In place of calculations or measurements, all entries below give a machine-learned model's estimate of what the named method would yield. Some random noise has been added.

The surrogate HSE06 value of the pair binding strength (energy by which the neutral pair lies below its separate neutral constituents) for the Si_O substitutional defect and substitutional Cl on the O site on neighbouring sites in La2O3 (P-3m1) is about 1.3 eV.
Question: For an extra Sc atom between lattice sites held at the vacancy-dopant cluster Sn4V in silicon (remark: all defects neutral), what is the interstitial trapping energy in surrogate HSE06? Answer: 1.1 eV.
Within surrogate r2SCAN, the bulk-to-interface segregation energy for the Co_i defect at the PdIn/Ge(001) interface (remark: an idealized interface) comes to about -1.66 eV.
In the surrogate HSE06 description of a complex of substitutional Sc and a single S atom replacing Si at nearest-neighbour separation in Si (Fd-3m) (remark: all defects neutral), the pair binding energy is about 2.5 eV.
If you need the pairing energy (isolated neutral defects minus neutral pair, positive if bound) for a pair of adjacent defects in SiGe, ordered as zinc blende (the real alloy is random) comprising an interstitial Ru atom and Zr occupying one Ge site, surrogate HSE06 gives about 2.0 eV.
Checked the surrogate r2SCAN segregation energy per dopant atom for the Ni3B/SiGe(110) interface with Ga substituting for Si (remark: an idealized interface) and got -0.22 eV.
Property: relaxed work of separation; system: the Au(001)-on-C-ended WC(0001) (tungsten carbide structure) interface carrying O at a dose of 4.6e14 cm^-2 (remark: not checked against measurements); surrogate r2SCAN value: about 1.36 J/m2.
In surrogate HSE06, the pair binding energy associated with S at an interstitial site and interstitial Ni on neighbouring sites in bixbyite In2O3 (remark: all defects neutral) is about 2.72 eV.
Surrogate r2SCAN segregation energy per atom (most stable interface position minus a position inside the semiconductor) for Bi substituting for Si at the interface between Na and Si(110) (remark: an idealized interface): -2.2 eV.
Method: surrogate r2SCAN; property: separation energy per unit area (after relaxation, impurity kept on the side that minimizes the energy); structure: an overlayer of Ag(111) on wolframite-type InTaO4(010) with N at a dose of 4.7e14 cm^-2 at the buried interface (remark: not checked against measurements); value: about 0.0 J/m².
Surrogate r2SCAN predicts the interface segregation energy (lowest-energy interface site minus semiconductor bulk site) for the TiPt3/Si(001) interface with Sn on a host lattice site (remark: an idealized interface) to be -0.27 eV.
According to surrogate r2SCAN, the segregation energy (minimum dopant energy over interface sites minus its energy within the semiconductor) for HfIr3 on SiGe(110) with an extra Au atom between lattice sites at the interface (remark: an idealized interface) equals about -2.02 eV.
Surrogate r2SCAN predicts the relaxed adhesion energy (work per area to split the interface, minimized over which surface keeps the impurity) for the interface between Re(0001) and Pb-ended tetragonal perovskite-type PbTiO3(100) containing 10.7 atoms/nm² of Cr (remark: not checked against measurements) to be 2.55 J/m2.
Going by surrogate HSE06, the binding energy of the added interstitial for an extra Co atom between lattice sites bound to a vacancy with two N on neighbouring lattice sites in Ge (Fd-3m) (remark: all defects neutral) should be 2.2 eV.
Within the surrogate HSE06 approximation, the pair binding energy (energy of the isolated neutral defects minus that of the neutral pair) for Re substituting for Ge directly beside the Pt interstitial in Ge (Fd-3m) takes the value 1.6 eV.
